Estimates for ideal, clean interfaces

Cmcm LaRh(111) on Im-3m Nb(100) by ML-predicted r2SCAN+rVV10 → W$_{sep}$ 3.1 J m-2
Pnnm InS(010) on P-3m1 Ag2BaS2(10-11) by ML-predicted r2SCAN+rVV10 → W$_{sep}$ 0.6 J m-2
CdZnTe$_{2}$(100) [zincblende (110)] covered by palladium diantimonide (100) by ML-predicted r2SCAN+rVV10 (remark: this method failed a lab check: work of separation) → W$_{sep}$ 0.6 J m-2
Sb(0001) on TiAl-ended Ti3AlN(111) (antiperovskite structure) by ML-predicted r2SCAN+rVV10 (remark: this method has passed no lab check, and failed one on pairs that react) → W$_{sep}$ 1.7 J m-2